## Cu6BO8 (space group Fm-3m)
ML-r²SCAN+U+rVV10 results
abs(P(E_F)): 60.2 %

## YRhPtGa (space group F-43m)
ML-DFT-r2SCAN results
ε_2^inter(1.5 eV): 13.7

## Ba4Zn6F19 (space group I23)
ML-DFT-r2SCAN results
unscreened Drude plasma frequency ħω_p: 1.95 eV

## LaCo4Cu (space group F-43m)
ML-DFT-r2SCAN results
spin polarisation P(E_F): -74 %

## Ti2Nb2Zn (space group P4/mbm)
ML-DFT-r2SCAN results
E_coh (SOC): 4.69 eV/atom

## Ca2Rh4SnSi3 (space group P-4m2)
ML-DFT-r2SCAN results
ε_2^inter(1 eV): 43.2

## Sc4TiN4 (space group I4/m)
ML-DFT-r2SCAN results
ρ_0 × λ: 22.1 ×10⁻¹⁶ Ω m²

## (NH4)2V(NH3)Cl5 (space group Pnma)
ML-r²SCAN+U+rVV10 shifted to the HSE06 gap results
lowest photon energy with direct absorption coefficient α_dir ≥ 10 μm⁻¹: 5.11 eV